Estimated by a model fitted to DFT

We ran estimated r²SCAN on vacancy-assisted diffusion of substitutional As on C sites in 4H-silicon carbide (doubly negative) and found that its migration barrier is 3.44 eV.
When Te hopping between interstitial positions in monoclinic zirconium oxide (net charge +4) is calculated with estimated HSE06, the migration barrier is 2.51 eV.
When Mn migration by the interstitial mechanism in MgO in Fm-3m (rock-salt, charge +1) is calculated with ML-estimated r²SCAN, the migration barrier is 0.4 eV.